# Predictions of a model fitted to DFT for known or invented materials

With ML-r2SCAN+rVV10, we obtain for a P-6m2 NbN (10-10)/Fm-3m NdTe (100) junction (remark: this method failed a lab check) an interface separation energy of 1.68 J/m^2. Calculations on a Fm-3m Ag (111)/F-43m BeS (110) junction with ML-r2SCAN+rVV10 (remark: this method failed a lab check) yield an interface separation energy of 0.52 J/m^2.